Learned estimates of DFT results for real and hypothetical materials

Task: estimate the ML-r²SCAN result for As3V4 in No. 166.
Answer: resistivity times mean free path along best axis 29 ×10⁻¹⁶ Ω m²